Estimated by a model fitted to DFT

Fm-3m Co(100) on P4/nmm PaAs2(001)
functional: estimated r²SCAN+rVV10
work of separation (WoS): 3 J/m2